Estimates, from a fitted model

Columns: ML-estimated fundamental band gap [electron volts]; ML-estimated ΔH_f [eV atom⁻¹]; ML-estimated coefficient of thermal conductivity [W m⁻¹ K⁻¹]
Sc1.9Y0.1O3, 6.01, -3.95, 9.2
Na0.34K0.66AsSe2, 1.91, -0.64, 0.85
YIBiSbO4, 1.96, -2.04, 1.30
Eu0.05Al0.95AgO2 [No. 166], 3.31, -2.25, 6.6
GaAs0.57P0.43, 1.94, -0.47, 18.1
BaBiAsS4, 1.81, -0.89, 0.65
In0.204Ga0.796Sb0.6As0.4, 0.59, -0.26, 4.81
CsSn0.1Ge0.9Br3, 2.36, -1.29, 0.430